Machine-learning estimates, not calculations

TiIr3(111) covered by LaMg3(111); ML-estimated r2SCAN+rVV10; ideal work of separation 3.54 J/m²